{"compound": "NiSnTe3", "space_group": "P-1", "method": "ML-r2SCAN+rVV10", "bulk modulus [GPa]": 27}